Surrogate-model predictions

ML-r2SCAN+rVV10 run on rhombohedral RbYS2(0001) deposited on cubic SrF2(111) finished: work of separation = 0.2 J/m²
ML-r2SCAN+rVV10 run on cubic TmAu(110) deposited on trigonal Ge2As2Te5(0001) (remark: this method failed a lab check: work of separation) finished: work of separation = 1.6 J/m²
ML-r2SCAN+rVV10 run on fluorite-type PtIn2(110) deposited on fcc Ni(111) finished: work of separation = 3 J/m²
ML-r2SCAN+rVV10 run on η′-Cu6Sn5(100) deposited on fcc Pt(100) finished: work of separation = 3.6 J/m²